Predictions of a model fitted to DFT for materials that may not exist (not first-principles results).

With ML-r2SCAN with HSE06's shift, we obtain for amorphous Nb85Si15 oxide (remark: a learned potential made the glass; this method failed a lab check) a predicted Tauc gap of 4.23 eV.

With ML-r2SCAN with HSE06's shift, we obtain for amorphous 41Ta<sub>2</sub>O<sub>5</sub>·41La<sub>2</sub>O<sub>3</sub>·18Al<sub>2</sub>O<sub>3</sub> (remark: a learned potential made the glass; this method failed a lab check) a predicted Tauc gap of 5.13 eV.

Calculations on a-Sn<sub>5</sub>Ge<sub>40</sub>Si<sub>55</sub> with ML-r2SCAN with HSE06's shift (remark: a learned potential made the glass; this method failed a lab check) yield a predicted Tauc gap of 0.90 eV.

With ML-r2SCAN with HSE06's shift, we obtain for a-Ge<sub>23</sub>Sb<sub>32</sub>Te<sub>16</sub>Se<sub>29</sub> (remark: a learned potential made the glass; this method failed a lab check) a predicted Tauc gap of 0.58 eV.

Calculations on a-Sn<sub>16</sub>Ge<sub>43</sub>Te<sub>14</sub>Se<sub>27</sub> with ML-r2SCAN with HSE06's shift (remark: a learned potential made the glass; this method failed a lab check) yield a predicted Tauc gap of 0.46 eV.

With ML-r2SCAN with HSE06's shift, we obtain for a-Y<sub>0.85</sub>Lu<sub>0.15</sub>O<sub>0.309</sub>N<sub>0.794</sub> (remark: a learned potential made the glass; this method failed a lab check) a predicted Tauc gap of 2.70 eV.

Calculations on amorphous Ga60Si32Hf8 oxide with ML-r2SCAN with HSE06's shift (remark: a learned potential made the glass; this method failed a lab check) yield a predicted Tauc gap of 4.40 eV.

Calculations on amorphous 77.3ZrO<sub>2</sub>·22.7Y<sub>2</sub>O<sub>3</sub> with ML-r2SCAN with HSE06's shift (remark: a learned potential made the glass; this method failed a lab check) yield a predicted Tauc gap of 5.19 eV.

With ML-r2SCAN with HSE06's shift, we obtain for amorphous Si62S38 (remark: a learned potential made the glass; this method failed a lab check) a predicted Tauc gap of 1.83 eV.

Calculations on a-Zr<sub>0.57</sub>Te<sub>0.19</sub>Hf<sub>0.16</sub>Si<sub>0.08</sub>O<sub>0.898</sub>N<sub>0.735</sub> with ML-r2SCAN with HSE06's shift (remark: a learned potential made the glass; this method failed a lab check) yield a predicted Tauc gap of 3.00 eV.

Calculations on amorphous 63.9Ta<sub>2</sub>O<sub>5</sub>·36.1ZrO<sub>2</sub> with ML-r2SCAN with HSE06's shift (remark: a learned potential made the glass; this method failed a lab check) yield a predicted Tauc gap of 4.70 eV.

With ML-r2SCAN with HSE06's shift, we obtain for amorphous La56Ir30Al14 oxynitride with 22% N (remark: a learned potential made the glass; this method failed a lab check) a predicted Tauc gap of 3.33 eV.

With ML-r2SCAN with HSE06's shift, we obtain for amorphous 87Ta<sub>2</sub>O<sub>5</sub>·13Nb<sub>2</sub>O<sub>5</sub> (remark: a learned potential made the glass; this method failed a lab check) a predicted Tauc gap of 4.50 eV.

With ML-r2SCAN with HSE06's shift, we obtain for amorphous 70.9P<sub>2</sub>O<sub>5</sub>·29.1ZnO (remark: a learned potential made the glass; this method failed a lab check) a predicted Tauc gap of 6.62 eV.

With ML-r2SCAN with HSE06's shift, we obtain for a-Ge<sub>9</sub>Te<sub>68</sub>S<sub>23</sub> (remark: a learned potential made the glass; this method failed a lab check) a predicted Tauc gap of 0.64 eV.

With ML-r2SCAN with HSE06's shift, we obtain for amorphous 71.8SiO<sub>2</sub>·9.6K<sub>2</sub>O·9.6B<sub>2</sub>O<sub>3</sub>·9Ta<sub>2</sub>O<sub>5</sub> (remark: a learned potential made the glass; this method failed a lab check) a predicted Tauc gap of 5.49 eV.

Calculations on amorphous 64Al<sub>2</sub>O<sub>3</sub>·24.6SiO<sub>2</sub>·11.4B<sub>2</sub>O<sub>3</sub> with ML-r2SCAN with HSE06's shift (remark: a learned potential made the glass; this method failed a lab check) yield a predicted Tauc gap of 6.00 eV.

Calculations on amorphous Sb28Ge11Se25Te36 with ML-r2SCAN with HSE06's shift (remark: a learned potential made the glass; this method failed a lab check) yield a predicted Tauc gap of 0.88 eV.

With ML-r2SCAN with HSE06's shift, we obtain for amorphous La17S54Se29 (remark: a learned potential made the glass; this method failed a lab check) a predicted Tauc gap of 1.93 eV.

Calculations on a-Si<sub>18</sub>Te<sub>68</sub>Se<sub>14</sub> with ML-r2SCAN with HSE06's shift (remark: a learned potential made the glass; this method failed a lab check) yield a predicted Tauc gap of 0.81 eV.

With ML-r2SCAN with HSE06's shift, we obtain for a-Si<sub>7</sub>Se<sub>76</sub>S<sub>17</sub> (remark: a learned potential made the glass; this method failed a lab check) a predicted Tauc gap of 1.60 eV.

With ML-r2SCAN with HSE06's shift, we obtain for amorphous 31.6Al<sub>2</sub>O<sub>3</sub>·46.1HfO<sub>2</sub>·22.4CaO (remark: a learned potential made the glass; this method failed a lab check) a predicted Tauc gap of 5.80 eV.

With ML-r2SCAN with HSE06's shift, we obtain for amorphous Ca69Hf17Zn14 oxide (remark: a learned potential made the glass; this method failed a lab check) a predicted Tauc gap of 4.41 eV.

With ML-r2SCAN with HSE06's shift, we obtain for amorphous 39.9Al<sub>2</sub>O<sub>3</sub>·44.8BaO·15.4ZrO<sub>2</sub> (remark: a learned potential made the glass; this method failed a lab check) a predicted Tauc gap of 5.42 eV.